Learned estimates of DFT results for possibly hypothetical materials

cobalt copper selenide CoCu3Se4 (R3m); ML-DFT (r2SCAN); bulk resistivity × electron mean free path: 21.9 ×10⁻¹⁶ Ω m²